formula  space group  method  predicted volume deformation potential of the minimum direct band gap [eV]
SrCa2Se3S6  P63mc, hexagonal  ML-r2SCAN+rVV10  0.97
Sr6Mn3CrN9  P3m1  ML-DFT (r2SCAN)  -0.08
Ac6Eu2Y3In9O30  P-1, triclinic  ML-DFT (r2SCAN)  -0.94
C12H12SrCl2N2O2  P-1, triclinic  ML-r2SCAN+rVV10  0.97
Sr2TiVO6  P21/c, monoclinic  ML-r2SCAN+U  1.60
Nb4V2Ir2O15  I-4, tetragonal  ML-r2SCAN+U+rVV10  0.98
C8Li4O8Pb2  P-1, triclinic  ML-r2SCAN+rVV10  1.50
C3H8ZnNO7As  P21, monoclinic  ML-r2SCAN+rVV10  -1.69
In4SnS4  P21/c, monoclinic  ML-r2SCAN+rVV10  -1.23
Ba2SbI  R-3m, rhombohedral  ML-r2SCAN+rVV10  1.97
Ca2LaTaO6  P21/c  ML-DFT (r2SCAN)  -0.94
SrBeNiH4  P213, cubic  ML-DFT (r2SCAN)  -0.42
Ba2MgSrS4  P2/m, monoclinic  ML-r2SCAN+rVV10  2.22
Nb4XeF22  P1, triclinic  ML-r2SCAN+U  0.70
Rb2ZnI4  Pnma, orthorhombic  ML-r2SCAN+rVV10  0.41
Li3In(BO3)2  P21/c, monoclinic  ML-DFT (r2SCAN)  -5.51
Ca4Sc4Ni4Te3Se9  Pnma, orthorhombic  ML-DFT (r2SCAN)  0.93
La3InS6  R3, rhombohedral  ML-DFT (r2SCAN)  -1.86
BaBiAlO4  Cmcm, orthorhombic  ML-DFT (r2SCAN)  0.17
Zn8Ti7RuN16  P1, triclinic  ML-DFT (r2SCAN)  0.20
La3NbO7  R3m, rhombohedral  ML-DFT (r2SCAN)  0.86
Sn12Mo2H18WS12  P-1, triclinic  ML-r2SCAN+rVV10  1.52
Y2MgSiO6  P21  ML-r2SCAN+U  -4.35
In5GaSiS8  C2, monoclinic  ML-DFT (r2SCAN)  1.04